* Sr9Ti3Rh6W4O37 (space group P3m1): ML-r²SCAN+U B/G 2.0
* Mg6B2O (space group P21/c): ML-r2SCAN B/G 1.5
* Ca2TiC2 (space group C2/m): ML-r2SCAN B/G 1.9
* AgMn4Se8 (space group F-43m): ML-r2SCAN B/G 3.0
* BaZn3Al2 (space group Cmcm): ML-r2SCAN B/G 1.8
* Pt5GaS (space group P4/mmm): ML-r2SCAN B/G 4.7
* Sr2RhIrO8 (space group P1): ML-r2SCAN B/G 2.2
* ScW4C6 (space group Cmmm): ML-r2SCAN B/G 1.6
* Ca2In8Bi (space group P4/mmm): ML-r2SCAN B/G 3.0
* MgGaAlF6 (space group P312): ML-r2SCAN B/G 2.8
* CsIn2P2 (space group I4/mmm): ML-r2SCAN B/G 1.8
* LaPdAgSi2 (space group I-4m2): ML-r2SCAN B/G 1.9
* CuCo3S8 (space group R-3): ML-r2SCAN B/G 1.8
* Ba6Zn2Si3GeW6 (space group P2/m): ML-r2SCAN B/G 2.0
* Ba6Ni4Pd4Au3 (space group C2/m): ML-r²SCAN+rVV10 B/G 2.6
* MgNbMn4 (space group P-43m): ML-r2SCAN B/G 1.02
* Ni2MnY3(AsO4)6 (space group R3): ML-r²SCAN+U B/G 2.5
* La2RuGa3In4 (space group P-4m2): ML-r2SCAN B/G 3.1
* Sr9Ca3Cr16O48 (space group P-3): ML-r2SCAN B/G 1.9
* ZrTiRu4Rh11W (space group R-3): ML-r2SCAN B/G 2.0
* NbPd (space group C2/c): ML-r2SCAN B/G 3.0
* Fe2SnSe (space group I-42d): ML-r²SCAN+rVV10 B/G 2.9
* EuO(NO3) (space group Pcca): ML-r²SCAN+rVV10 B/G 2.3
* Sr5La3Ga2TeAs4 (space group P-31m): ML-r2SCAN B/G 1.7
* Ge15H15Br2Cu2N3O3 (space group P-1): ML-r²SCAN+rVV10 B/G 1.9
* La2RhPd3Sn4 (space group P-4m2): ML-r2SCAN B/G 4.5
* Ba8Ti3Nb4O24 (space group C2/m): ML-r2SCAN B/G 1.7
* Tl4SnBr6 (space group R-3c): ML-r²SCAN+rVV10 B/G 2.4
* Ta3InB (space group Pm-3m): ML-r2SCAN B/G 2.0
* Ti3InTe3Se3 (space group R-3): ML-r²SCAN+rVV10 B/G 1.4
* LaTaC (space group Pnma): ML-r2SCAN B/G 2.0
* AlScRe2Si4 (space group Pm): ML-r2SCAN B/G 1.6